Output of a DFT surrogate for materials that may not exist (not calculations).

ML-r²SCAN run on hexagonal TlSb3·H2O (space group #193) finished: me* = 0.188 m_e
ML-r2SCAN+rVV10 run on monoclinic N13H16O3 (space group #4) finished: me* = 21.1 m_e
ML-r2SCAN+U run on orthorhombic barium calcium zinc fluoride BaCaZnF6 (space group #55) finished: me* = 0.57 m_e
ML-r²SCAN run on orthorhombic barium strontium beryllium oxide BaSrBe2O4 (space group #38) finished: me* = 0.64 m_e
ML-r2SCAN+U run on monoclinic potassium indium chloride KInCl4 (space group #15) finished: me* = 0.64 m_e
ML-r2SCAN+rVV10 run on PdS2O6F2 (space group P-3) finished: me* = 27.6 m_e
ML-r²SCAN run on trigonal magnesium zirconium fluoride MgZrF6 (space group #149) finished: me* = 16.4 m_e
ML-r²SCAN run on tetragonal Li2ZnSnCO6 (space group #119) finished: me* = 0.49 m_e
ML-r²SCAN run on orthorhombic silver bismuth sulfide AgBiS2 (space group #43) finished: me* = 0.275 m_e
ML-r2SCAN+rVV10 run on triclinic C18H22F4S6 (space group #2) finished: me* = 3.9 m_e
ML-r2SCAN+rVV10 run on monoclinic calcium technetium lead bromide CaTcPb2Br10 (space group #4) finished: me* = 13.4 m_e
ML-r2SCAN+rVV10 run on triclinic C10H14B2Cl4Mg2O4Pt (space group #2) finished: me* = 5.7 m_e
ML-r2SCAN+rVV10 run on monoclinic Y2Be3B6O15 (space group #9) finished: me* = 2.69 m_e
ML-r²SCAN run on BaGa2TiO6 (space group C2/c) finished: me* = 0.90 m_e
ML-r²SCAN run on rhombohedral Cs2Ti(PO3)6 (space group #148) finished: me* = 14.9 m_e
ML-r2SCAN+rVV10 run on triclinic C13H15NO5W (space group #2) finished: me* = 8.3 m_e
ML-r²SCAN run on orthorhombic calcium lanthanum oxide CaLa4O7 (space group #31) finished: me* = 1.15 m_e
ML-r²SCAN run on hexagonal barium tantalum niobium oxide BaTaNbO6 (space group #173) finished: me* = 5.2 m_e
ML-r2SCAN+U run on triclinic Mo(SO4)2 (space group #1) finished: me* = 9.0 m_e
ML-r2SCAN+rVV10 run on KHf2Tl3Hg2Te8 (space group P-1) finished: me* = 0.56 m_e
ML-r²SCAN run on Rb2CsTiOF5 (space group I4mm) finished: me* = 22.2 m_e
ML-r²SCAN run on cubic cadmium hafnium titanium sulfide Cd2HfTiS6 (space group #225) finished: me* = 0.51 m_e
ML-r²SCAN run on trigonal silver vanadium oxide Ag4V2O7 (space group #164) finished: me* = 1.58 m_e
ML-r²SCAN run on tetragonal KIn(PO4)(OH) (space group #96) finished: me* = 0.47 m_e